# Output of a DFT surrogate for possibly hypothetical materials (not calculations)

ML-r²SCAN+rVV10 with HSE06 band edges run on V2O9Se2 (P2_1/c, monoclinic), S_{O}, defect formation energy minimized over growth conditions (remark: further charges may be stable) finished: formation energy with Fermi level in mid gap = 3.6 eV